Within ML-r2SCAN+rVV10, Cs2PoCl6 (Fm-3m, #225) is found to have a m_e* of 0.69 m0. Within ML-r2SCAN+rVV10, amorphous Sn42Zn33Ga25 oxide (remark: a learned potential made the glass) is found to have a gravimetric density of 6.06 g/cm3. Within ML-r²SCAN, Ti4Nb4Rh (I4/mmm, #139) is found to have an estimated E_g of 0.00 eV. A neutral Ba vacancy in Ba8Pt5 (Amm2) (Ba-rich) was studied in ML-r²SCAN, where its E_f equals 1.43 eV. Within ML-r²SCAN, a solid solution of potassium in tantalum at a temperature of 900 K is found to have a free energy of solute segregation to grain boundaries of -1.71 eV. Within ML-HSE06 with spin–orbit coupling, Al0.4375Ga0.5625P0.8125Sb0.1875/AlAs on Al0.25Ga0.75P(001) (remark: this method failed a lab check) is found to have a valence band discontinuity ΔE_v (positive if higher in Al0.4375Ga0.5625P0.8125Sb0.1875) of 0.31 eV. VN/In2AsP(001) was studied in ML-r2SCAN with HSE06 band edges (remark: this method failed a lab check), where its n-type barrier height equals -0.02 eV. a-Si-Sb-P-Ge (26 at.% Sb, 23 at.% P and 19 at.% Ge, balance Si) was studied in ML-r²SCAN (remark: a learned potential made the glass), where its static relative permittivity ε_r equals 21.3.